Within ML-r2SCAN+rVV10 with HSE06 band edges, P63/mmc MoTe2(0001) on Fm-3m K2O(110), fit 2 is found to have a ΔEv (film relative to the substrate) of -0.14 eV.

the trigonal Rb2PtC2(10-10)/orthorhombic BaCu2Se2(001) heterojunction was studied in ML-r2SCAN+rVV10 with HSE06 band edges, where its ΔEv (film relative to the substrate) equals 0.38 eV.

Within ML-r2SCAN+rVV10 with HSE06 band edges, the monoclinic LaTaO4(001)/monoclinic BiVO4(010) heterojunction is found to have a ΔEv (film relative to the substrate) of -0.21 eV.

Within ML-r2SCAN+rVV10 with HSE06 band edges, the orthorhombic K2PtS2(001)/chalcopyrite MgGeP2(001) heterojunction is found to have a ΔEv (film relative to the substrate) of 0.49 eV.

the orthorhombic Sb2Se3(100)/rhombohedral BaSiF6(11-20) heterojunction was studied in ML-r2SCAN+rVV10 with HSE06 band edges, where its ΔEv (film relative to the substrate) equals 4.85 eV.

Within ML-r2SCAN+rVV10 with HSE06 band edges, the cubic NbRuSb(110)/NaCl-type NaH(100) heterojunction is found to have a ΔEv (film relative to the substrate) of 3.08 eV.

Within ML-r2SCAN+rVV10 with HSE06 band edges, the tetragonal Ba2ZrO4(110)/cubic ZrO2(110) heterojunction is found to have a ΔEv (film relative to the substrate) of 0.25 eV.

I4/mcm RbN3(100) on R-3m RbNdS2(0001) was studied in ML-r2SCAN+rVV10 with HSE06 band edges (remark: 4f levels left out), where its ΔEv (film relative to the substrate) equals -1.65 eV.

Within ML-r2SCAN+rVV10 with HSE06 band edges, the cubic C(110)/tetragonal CdZnTe2(100) [zincblende (110)] heterojunction, coincidence cell 2 is found to have a ΔEv (film relative to the substrate) of -0.30 eV.

the cubic Cs2TeCl6(100)/cubic BN(100) heterojunction was studied in ML-r2SCAN+rVV10 with HSE06 band edges, where its ΔEv (film relative to the substrate) equals -0.72 eV.

Within ML-r2SCAN+rVV10 with HSE06 band edges, the monoclinic In2Ge2O7(010)/hexagonal WSe2(0001) heterojunction is found to have a ΔEv (film relative to the substrate) of -2.46 eV.

Within ML-r2SCAN+rVV10 with HSE06 band edges, the tetragonal CuGaS2(110)/orthorhombic MoO3(100) heterojunction is found to have a ΔEv (film relative to the substrate) of 2.42 eV.